* In0.25Al0.75As/In0.5625Al0.375Ga0.0625As0.625P0.375 heterostructure, pseudomorphic on InP(110): ML-HSE06 + spin-orbit coupling (remark: this method failed a lab check) valence band discontinuity ΔEv (positive if higher in the first layer) 0.01 eV
* Li2SnSe3 (P-1): ML-r2SCAN and r2SCAN+rVV10 static relative permittivity 10.4
* a-Sc59H29W8N4 (ρ = 1.848 g/cm³): ML-r2SCAN+rVV10 (remark: a learned potential made the glass) formation energy per atom (E_form) -0.39 eV per atom
* Fe15Co6Sn6C13 (Cm): ML-r2SCAN bulk modulus 145 GPa